# Predictions of a model fitted to DFT for materials that may not exist

crystal & space group & method & result \\
\hline
Pm-3m BaMoO3(100) on Immm K2PtS2(011) & - & ML-r2SCAN+rVV10 & shortest film–substrate distance 2.53 Å \\
ordered SrAu2Ga0.5Al1.5 & P-4m2 & ML-r2SCAN & density of states at the Fermi level with spin-orbit coupling 0.416 per eV per atom \\